Machine-learning estimates, not calculations

1. Cu3Al(001)/LiTl(111) stack: surrogate r2SCAN+rVV10 work of separation W_sep 1.92 J/m2
2. Ti3Al(0001)/CsF(100) stack: surrogate r2SCAN+rVV10 (remark: this method failed a lab check: work of separation) work of separation W_sep 0.8 J/m2
3. Tl(0001)/rutile-structured OsO2(101) interface: surrogate r2SCAN+rVV10 (remark: this method has passed no lab check, and failed one on pairs that react) work of separation W_sep 1.08 J/m2
4. BaSiF6(10-10)/Zr3GeO8(001) stack: surrogate r2SCAN+rVV10 work of separation W_sep 0.46 J/m2
5. LaGa2(10-11)/Rh2S3(100) stack: surrogate r2SCAN+rVV10 (remark: this method failed a lab check: work of separation) work of separation W_sep 2.04 J/m2
6. Cu3Al(100)/Ni3Ge(110) stack: surrogate r2SCAN+rVV10 work of separation W_sep 3.84 J/m2
7. Pt6Si5(001)/SrAu2O4(100) stack: surrogate r2SCAN+rVV10 (remark: this method failed a lab check: work of separation) work of separation W_sep 3.99 J/m2
8. P-6m2 MoP(10-11) on R-3m HgIn(10-14): surrogate r2SCAN+rVV10 work of separation W_sep 2.18 J/m2